ML-r2SCAN+rVV10 predicts that single-layer BiOBr supported on AuIn<sub>2</sub>(111) has an unrelaxed work of separation W<sub>sep</sub> of 0.28 J/m2.
ML-r2SCAN+rVV10 gives monolayer HfSe2 on NbC(100) an unrelaxed work of separation W<sub>sep</sub> of 0.84 J/m2.
ML-r2SCAN+rVV10 predicts that single-layer GeS supported on ZrC(100) has an unrelaxed work of separation W<sub>sep</sub> of 1.03 J/m2.
ML-r2SCAN+rVV10 predicts that single-layer antimonene supported on Re(10-10) has an unrelaxed work of separation W<sub>sep</sub> of 3.23 J/m2.
ML-r2SCAN+rVV10 gives single-layer HfS<sub>2</sub> supported on Ga(010) an unrelaxed work of separation W<sub>sep</sub> of 0.63 J/m2.
ML-r2SCAN+rVV10 gives single-layer SnSe supported on ZrSiTe an unrelaxed work of separation W<sub>sep</sub> of 0.36 J/m2.
ML-r2SCAN+rVV10 predicts that single-layer MoSe<sub>2</sub> supported on Cu(100) has an unrelaxed work of separation W<sub>sep</sub> of 0.99 J/m2.
ML-r2SCAN+rVV10 predicts that single-layer GeS supported on IrO<sub>2</sub>(110) has an unrelaxed work of separation W<sub>sep</sub> of 2.77 J/m2.
ML-r2SCAN+rVV10 gives single-layer antimonene supported on Pt(110) an unrelaxed work of separation W<sub>sep</sub> of 3.27 J/m2.
ML-r2SCAN+rVV10 predicts that single-layer MoSSe (Se side down) supported on Ir(100) has an unrelaxed work of separation W<sub>sep</sub> of 1.59 J/m2.
ML-r2SCAN+rVV10 gives single-layer GaTe supported on TiSe<sub>2</sub> an unrelaxed work of separation W<sub>sep</sub> of 0.25 J/m2.
ML-r2SCAN+rVV10 gives single-layer ZrS<sub>2</sub> supported on ZrSiSe an unrelaxed work of separation W<sub>sep</sub> of 0.26 J/m2.
ML-r2SCAN+rVV10 predicts that monolayer SnO on Os(10-10) has an unrelaxed work of separation W<sub>sep</sub> of 2.38 J/m2.
ML-r2SCAN+rVV10 gives monolayer SnS2 on Os(0001) an unrelaxed work of separation W<sub>sep</sub> of 5.95 J/m2.
ML-r2SCAN+rVV10 gives single-layer α-In<sub>2</sub>Se<sub>3</sub> (tetrahedral In down) supported on NiAl(110) an unrelaxed work of separation W<sub>sep</sub> of 0.34 J/m2.